Estimated by a model fitted to DFT

ML-HSE run on 4H-SiC, Al–Na complex (Al_Si–Na_i) finished: binding energy (positive if they attract) (Fermi level at the valence band's top) = 0.47 eV